Crystal & Symmetry & System & Method & Remark & Result \\
\hline
Ir$_3$Ru/a-HfO$_2$ & - & - & ML-DFT-r2SCAN & a learned potential made the glass; this method failed a lab check & effective work function 4.66 eV \\
K0.5Ag0.5NbO3/Sr0.5Pb0.5TiO3 on SrZr0.25Ti0.75O3(001) & - & - & an ML model of a dielectric-dependent hybrid + spin-orbit coupling & this method failed a lab check & E$_c$(second layer) - E$_c$(first layer) 0.53 eV \\
P63/mmc AuSn(0001) on P3121 AlAsO4(01-12), fit 2 & - & - & ML-r²SCAN+rVV10 with HSE06 band edges & this method failed a lab check & E$_c$ − E$_F$ at the interface 1.91 eV \\
face-centered cubic Zn & - & isolated Ir impurity & ML-DFT-r2SCAN & - & enthalpy of dissolution of the solute from its elemental form -0.64 eV \\
β-Ga$_2$O$_3$(100)–Zr$_3$Fe interface & - & - & ML-r²SCAN with HSE06 band edges & this method failed a lab check & E$_c$ − E$_F$ at the interface 0.10 eV \\
PdGa on Si(111), with segregated C & - & - & ML-DFT-r2SCAN & - & interface energy 0.97 J/m² \\
interface of β-Al$_{0.75}$In$_{0.5}$Ga$_{0.75}$O$_3$ with β-In$_{0.5}$Al$_{1.5}$O$_3$, strained to β-Ga$_2$O$_3$ (010) & - & - & an ML model of a dielectric-dependent hybrid + spin-orbit coupling & this method failed a lab check & E$_c$(second layer) - E$_c$(first layer) 0.88 eV \\
RuPd$_2$Mo$_6$Ga$_3$ & Pmm2 & - & ML-DFT-r2SCAN & - & ω$_p$ 3.45 eV \\
Rh$_2$ZrScSbTe & P$\bar{4}$m2 & - & ML-r²SCAN and r²SCAN+rVV10 & - & static dielectric constant 20.6 \\
Fe$_3$B & Pnma & (001) surface plane & ML-DFT-r2SCAN & - & energy of nitrogen adsorption with the regularized-restored SCAN (r²SCAN) functional -1.23 eV \\
GaBe$_{12}$Ca$_5$Sb$_{12}$ & P$\bar{3}$1m & - & ML-HSEsol & - & enthalpy of formation -0.35 eV atom⁻¹ \\
Hf3TiPb2O12 & P21 & - & ML-DFT-r2SCAN & without LO-TO splitting & maximum zone-center phonon frequency (no LO-TO splitting) 759 1/cm \\
tetragonal GeO$_2$(100) deposited on AgAuF$_4$(100) & - & - & ML-r²SCAN+rVV10 with HSE06 band edges & - & E$_v$(film) - E$_v$(substrate) -0.90 eV \\
non-crystalline Sc$_{20.3}$Si$_{12.8}$Mg$_{11}$O$_{33.5}$N$_{22.4}$ & - & - & an ML model of a learned potential & - & density 3.39 g cm⁻³ \\
AgCoO$_2$(0001) covered by Ta$_2$Se$_3$(10$\bar{1}$) & - & - & ML-r²SCAN+rVV10 with HSE06 band edges & this method failed a lab check & E$_c$ − E$_F$ at the interface 1.60 eV \\
CaAl2 on c-BN(001) & - & - & ML-r²SCAN with HSE06 band edges & this method failed a lab check & E$_c$ − E$_F$ at the interface 3.04 eV \\
PdSc$_2$Ca & Cmcm & - & ML-DFT-r2SCAN & - & enthalpy of formation -0.38 eV atom⁻¹ \\
Tm3AsS2 & Immm & - & ML-DFT-r2SCAN & without LO-TO splitting & maximum zone-center phonon frequency (no LO-TO splitting) 273 1/cm \\
Y$_3$In$_3$Ti$_{10}$ & P$\bar{6}$2m & - & ML-r²SCAN+rVV10, quasi-harmonic to first order & - & α$_V$/3 at room temperature (r2SCAN) 9.1 10⁻⁶/K \\
Ni2RuIr2 & C2/m & (110) surface & ML-r²SCAN+rVV10 & - & surface formation energy 3.08 J/m² \\
Pd5B2 on 4H-SiC(000-1) & - & - & ML-DFT-r2SCAN & - & interface energy 1.26 J/m² \\
IrAs2O7 & P-1 & - & ML-DFT-r2SCAN & without LO-TO splitting & maximum zone-center phonon frequency (no LO-TO splitting) 921 1/cm \\
MnBaLiO$_3$ & Cmcm & - & ML-r²SCAN+U & without LO-TO splitting & maximum zone-center phonon frequency (no LO-TO splitting) 649 1/cm \\
interface of Ge$_{0.21875}$Si$_{0.78125}$ with Ge$_{0.3125}$Si$_{0.6875}$, strained to GaAs$_{0.4375}$P$_{0.5625}$ (001) & - & - & ML-HSE06 + spin-orbit coupling & this method failed a lab check & E$_v$(first layer) - E$_v$(second layer) -0.05 eV \\